compound; symmetry; method; remark; result
O6 Pd1 Sb2; Pc, #7; ML-r²SCAN+U; -; electron effective mass m* 0.7 mₑ
SrxPb1−xSnO3 (x = 0.5)/NaxAg1−xTaO3 (x = 0.5) heterojunction on a (001) Ba0.5Sr0.5HfO3 substrate; -; an ML model of a dielectric-dependent hybrid+SOC; this method failed a lab check; valence-band offset (Sr0.5Pb0.5SnO3 minus Na0.5Ag0.5TaO3) 0.0 eV
amorphous SiO2/HfO2 with a mixed-oxide dipole layer (50% Be, 50% Lu, 10.9×10¹⁴ cations/cm²); -; ML-DFT-r2SCAN; "a learned potential made the glass; this method failed a lab check; the HfO2 is largely crystalline"; shift in threshold voltage -0.13 V
Ag3 S6 Sb2 Tl1; I-4m2, #119; ML-DFT-HSE06; -; predicted band gap Eg 1.2 eV
PtTe–α-In2Se3 monolayer (tetrahedral In down) interface; -; ML-r²SCAN+rVV10 with HSE06 band edges; this method failed a lab check; n-type Schottky barrier height 0.8 eV
crystalline Mo3HfC4/amorphous HfO2, with 7 interfacial O atoms per nm²; -; ML-DFT-r2SCAN; a learned potential made the glass; unrelaxed work of separation 2.9 J m-2
TiZn12; I4/mmm; ML-DFT-r2SCAN; -; electron-phonon resistivity at 300 K 16 μΩ·cm
Ba7 Hg8 O16 Pd1(120); C2/m, #12; ML-DFT-r2SCAN; -; E_surf 0.4 J m-2